crystal & space group & theory & result \\
\hline
Bi2 K3 Se6 Y1 & C2/m, no. 12 & ML-r2SCAN+rVV10 & cohesive energy with spin-orbit coupling 3.48 eV/atom \\
Ag1 Au2 Ca4 Hf1 Zr1 & Pmm2, no. 25 & ML-r²SCAN & widest phonon gap 6 cm-1 \\